| Compound | Space group | Theory | Modulus of rigidity [GPa] |
|---|---|---|---|
| Ce1 H24 Ir4 Rb3 Sr3 | F-43m, No. 216 | ML-DFT-r2SCAN | 20.1 |
| Fr2HoVO5 | R3 | ML-DFT-r2SCAN | 18.1 |
| Ge2 Mg1 Zr6 | P-62m, No. 189 | ML-DFT-r2SCAN | 57 |
| Cd1 K2 N12 | C2/m, No. 12 | ML-DFT-r2SCAN | 8.4 |
| Bi2 In1 S4 | Imm2, No. 44 | ML-DFT-r2SCAN | 12.8 |
| C2 Mo1 N8 V1 Zr9 | Pmmm, No. 47 | ML-DFT-PBEsol | 169 |
| Ba5Lu | Cmmm | ML-DFT-r2SCAN | 6.5 |
| CaZn2O3 | P3m1 | ML-DFT-r2SCAN | 29.5 |